{"compound": "interface between Ag(111) and ZnWO₄(010)", "method": "ML-r²SCAN+rVV10", "remark": "this method failed a lab check", "separation work [J/m2]": 0.65}